Does anyone have the ML-estimated high-frequency dielectric constant of Ca2SeBr2O3 handy?
It's 2.6.
Does anyone have the ML-estimated high-frequency dielectric constant of F3ORu handy?
It's 7.2.